{"formula": "hexagonal Y6Ir17", "sg": "P-6m2", "xc": "ML-DFT-r2SCAN", "total magnetic moment per atom [μB per atom]": 0.000}
{"formula": "tetragonal LiScSi", "sg": "P4/nmm", "xc": "ML-DFT-r2SCAN", "total magnetic moment per atom [μB per atom]": 0.000}